Surrogate-model predictions

With ML-HSE, we obtain for an oxygen vacancy next to carbon substituting for indium in cubic In$_2$O$_3$ a binding energy E$_b$ for (C$_\text{In}$-V$_\text{O}$)$^{3+}$ formed from C$_\text{In}^{+}$ + V$_\text{O}^{2+}$ (positive if bound) of 0.85 eV. With estimated HSE, we obtain for an iron interstitial defect next to lithium substituting for zirconium in baddeleyite (ZrO$_2$) a binding energy E$_b$ for Fermi energy at the conduction band edge (positive if bound) of 0.51 eV.